Estimates, from a fitted model

One useful number: the Pr-Pt compound PrPt13 has an ML-estimated specific resistance of 72 microhm-centimetres.